I4/mcm Ta2Si(101) on R3m InSe(0001) / ML-r2SCAN+rVV10 with HSE06 band edges (remark: this method failed a lab check) / Schottky barrier Φn: 0.54 eV
MgRu2Si (space group Fm-3m), neutral Si vacancy, Si-rich / ML-r2SCAN / formation enthalpy: 3.95 eV
V12Mo12Ru5Au3 (space group Im-3), (310) facet / ML-r2SCAN / surface energy σ: 2.88 J/m²
amorphous Si74Ta26 oxynitride with 35% N / ML-r2SCAN (remark: a learned potential made the glass) / formation energy per atom: -2.15 eV atom⁻¹